Estimated by a model fitted to DFT

ML-predicted r2SCAN+rVV10 predicts that Pm-3m ScF3(100) on P-42m AgIn5Se8(001) has a work of separation of 0.3 J m⁻².
ML-predicted r2SCAN+rVV10 gives the cubic PbTe(110)/cubic ScAuSn(110) interface a work of separation of 1.6 J m⁻².
ML-predicted r2SCAN+rVV10 predicts that a Ni(111)/orthorhombic perovskite-structured NaTaO3(120) stack (remark: this method failed a lab check: a work of adhesion's change between two substrates) has a work of separation of 1.1 J m⁻².
ML-predicted r2SCAN+rVV10 predicts that the orthorhombic Zr3AlN(001)/hexagonal MoN(11-20) interface has a work of separation of 3.8 J m⁻².
ML-predicted r2SCAN+rVV10 gives Pm-3m HoRh(110) on P-3m1 Sc2C(01-11) a work of separation of 2.4 J m⁻².
ML-predicted r2SCAN+rVV10 gives the pyrite-type RuTe2(111)/rhombohedral Bi2Te3(0001) interface a work of separation of 0.4 J m⁻².
ML-predicted r2SCAN+rVV10 gives P-1 HfZrO4(101) [baddeleyite (-101)] on F-43m BeS(100) a work of separation of 1.8 J m⁻².
ML-predicted r2SCAN+rVV10 gives the cubic HfN(100)/hexagonal WC(10-10) interface a work of separation of 3.6 J m⁻².
ML-predicted r2SCAN+rVV10 predicts that the tetragonal W2B(211)/orthorhombic Pd3S(001) interface has a work of separation of 3.6 J m⁻².
ML-predicted r2SCAN+rVV10 gives Pm-3m LuPd(110) on P4/mmm TiAl(101) a work of separation of 2.7 J m⁻².
ML-predicted r2SCAN+rVV10 gives the ZrSi2-type HfGe2(010)/hexagonal LaCu2(10-10) interface a work of separation of 2.9 J m⁻².
ML-predicted r2SCAN+rVV10 predicts that the cubic YPd3(100)/monoclinic Li3TaO4(001) interface (remark: this method failed a lab check: work of separation) has a work of separation of 1.6 J m⁻².